Properties predicted by machine learning for known or invented materials (not first-principles results)

At the ML-HSE06 level, tetragonal La3 O3 Ta1 Ti4 [No. 134] shows an estimated VBM–CBM gap of 0.0 eV.
According to ML-HSE06, Sr2SiO4 [P212121] has an estimated VBM–CBM gap of 6.2 eV.
At the ML-HSE06 level, Ti3Pa4O16 [I-43m] shows an estimated VBM–CBM gap of 4.2 eV.
At the ML-HSE06 level, C5H5Sb3O4 [P21/c] shows an estimated VBM–CBM gap of 3.4 eV.
At the ML-HSE06 level, cubic Cu2V2O7 (copper pyrovanadate) [No. 216] shows an estimated VBM–CBM gap of 3.3 eV.
According to ML-HSE06, Co2H8AuBrCl3F3 [Pmmm] has an estimated VBM–CBM gap of 3.8 eV.
At the ML-HSE06 level, orthorhombic Ag7 La4 S17 Ta7 [No. 63] shows an estimated VBM–CBM gap of 0.3 eV.
According to ML-HSE06, monoclinic Cl6 Fr1 Hg2 Rb3 [No. 12] has an estimated VBM–CBM gap of 3.9 eV.
At the ML-HSE06 level, monoclinic Au2 F8 Mn1 [No. 14] shows an estimated VBM–CBM gap of 2.6 eV.
According to ML-HSE06, tetragonal Br6 Cl1 Cs1 Mo2 [No. 141] has an estimated VBM–CBM gap of 2.6 eV.
At the ML-HSE06 level, orthorhombic Nd1 Se3 Yb1 [No. 63] (remark: 4f levels left out) shows an estimated VBM–CBM gap of 1.0 eV.
According to ML-HSE06, In2SbS2 [P-3m1] has an estimated VBM–CBM gap of 0.2 eV.
At the ML-HSE06 level, tetragonal Ag16 Ba5 Ir1 La35 Mn7 [No. 81] shows an estimated VBM–CBM gap of 0.0 eV.
According to ML-HSE06, Zn2CoIrBi2 [Ibam] has an estimated VBM–CBM gap of 0.0 eV.
At the ML-HSE06 level, tetragonal Ca3As2 (calcium arsenide) [No. 122] shows an estimated VBM–CBM gap of 1.9 eV.
According to ML-HSE06, orthorhombic Bi6 S4 Sc1 [No. 63] has an estimated VBM–CBM gap of 0.0 eV.